| compound | symmetry | theory | shear modulus [GPa] |
|---|---|---|---|
| C10H9Mo2N3O8 | No. 2 | ML-r2SCAN+rVV10 | 10.8 |
| PTeSe3 | No. 160 | ML-r2SCAN+rVV10 | 11.1 |
| La2PdN | Cmcm | ML-DFT (r2SCAN) | 33.3 |
| Sr24Zr3GeO32 | No. 146 | ML-DFT (r2SCAN) | 52 |
| Y16Ge15Rh28Au3 | No. 160 | ML-DFT (r2SCAN) | 61 |
| Sr2Pd2Al3 | C2/m | ML-DFT (r2SCAN) | 34.6 |
| MgTa5C6 | No. 12 | ML-DFT (r2SCAN) | 228 |
| Y4Rh3Ge | No. 25 | ML-DFT (r2SCAN) | 26.1 |
| Zr24Fe7Te4Ru | P-4 | ML-DFT (PBEsol) | 47.2 |
| Mg9Ta9In12N26 | No. 12 | ML-DFT (r2SCAN) | 69 |
| Sr2NiAl4Ge2 | No. 139 | ML-DFT (r2SCAN) | 48.6 |
| Zr7N8 | C2/m | ML-DFT (r2SCAN) | 155 |
| Au4As3Si | No. 146 | ML-DFT (r2SCAN) | 18.6 |
| CaCe6Ta4Nb2N15 | No. 8 | ML-DFT (r2SCAN) | 122 |
| NaLa4TlTe4 | P2/m | ML-r2SCAN+rVV10 | 23.6 |
| RbMnP2S7 | No. 5 | ML-r2SCAN+rVV10 | 10.0 |